Approximate values: calculated results with some random noise added.

In the case of the F$_{\mathrm{O}}$–V$_{\mathrm{O}}$ complex in cubic Sc$_2$O$_3$ (Ia$\bar{3}$), the E(d = 4.24 Å) − E(nearest pair) for q = +3 (lowest found) from approximate r²SCAN is 0.4 eV.
In the case of the F$_{\mathrm{N}}$–Li$_{\mathrm{Ga}}$ complex in alpha-GaN, the E(d = 4.54 Å) − E(nearest pair) for q = 0 (lowest found) from approximate r²SCAN is about 1.12 eV.
For F on O's site next to F on O's site in ZrSiO4 (I41/amd), we find the approximate r²SCAN E(d = 4.93 Å) − E(nearest pair) for q = +2 (lowest found) to be about 0.06 eV.
For the F$_{\mathrm{O}}$–In$_{\mathrm{Zn}}$ complex in B4 ZnO, the approximate r²SCAN E(d = 3.23 Å) − E(nearest pair) for q = +2 (lowest found) is about -0.3 eV.
The approximate r²SCAN functional places the E(d = 4.24 Å) − E(nearest pair) for q = -2 (lowest found) for the V$_{\mathrm{O}}$–V$_{\mathrm{Ti}}$ complex in anatase TiO$_2$ (I4$_1$/amd) at 1.2 eV.
Approximate r²SCAN | the Mg$_{\mathrm{Hf}}$–Zr$_{\mathrm{Hf}}$ complex in monoclinic HfO$_2$ (P2$_1$/c) | E(d = 4.54 Å) − E(nearest pair) for q = -2 (lowest found) | about 0.1 eV
We consider the Cd$_{\mathrm{Ga}}$–P$_{\mathrm{N}}$ complex in α-GaN (remark: Cd_Ga–P_N can rearrange into a lower defect), for which the approximate r²SCAN E(d = 3.74 Å) − E(nearest pair) for q = -1 (lowest found) is about -0.2 eV.
For the Ca$_{\mathrm{La}}$–N$_{\mathrm{O}}$ complex in rhombohedral LaAlO$_3$, the E(d = 4.64 Å) − E(nearest pair) for q = -2 (lowest found) expected from approximate r²SCAN is about 0.17 eV.
For the E(d = 4.05 Å) − E(nearest pair) for q = 0 (lowest found) of the F$_{\mathrm{O}}$–N$_{\mathrm{O}}$ complex in monoclinic ZrO$_2$ (P2$_1$/c), approximate r²SCAN yields 0.3 eV.
The E(d = 4.37 Å) − E(nearest pair) for q = -2 (lowest found) that approximate r²SCAN assigns to the Zr$_{\mathrm{Al}}$–V$_{\mathrm{Al}}$ complex in wurtzite AlN (P6$_3$mc) is about 1.0 eV.
